Surrogate-model predictions

formula, functional, remark, work of separation W_sep [J m⁻²]
F-43m ZnTe(110) on Fd-3m La2Zr2O7(110), ML-r2SCAN+rVV10, -, 0.48
cubic LaRu2 (111)/cubic PbTe (111), ML-r2SCAN+rVV10, this method failed a lab check: work of separation, 2.24
hexagonal HfB2 (0001)/orthorhombic Y3Ge4 (001), ML-r2SCAN+rVV10, -, 3.69
Fm-3m LuS(100) on Im-3m K(111), ML-r2SCAN+rVV10, -, 0.3